Approximate values from a learned model for real and hypothetical materials (not simulated directly).

PtInTe [Pbca] by ML-r2SCAN+rVV10, from the Fermi surface => average plasma frequency ω_p 1.25 eV
Al₀.₈₇La₀.₀₈Y₀.₀₅OxNy glass (N/(N+O) = 0.25) by ML-DFT-r2SCAN (remark: a learned potential made the glass) => form. energy -2.67 eV per atom
Ca3SnO [Pm-3m] by ML-r2SCAN+rVV10 => direction-averaged coefficient of linear thermal expansion (CLTE) at 300 K 14.3 ppm/K
tetragonal barium titanate (100) on a copper gallium sulfide (110) substrate by ML-r2SCAN+rVV10 (remark: this method failed a lab check) => work per unit area to separate the interface into two free surfaces 0.84 J/m²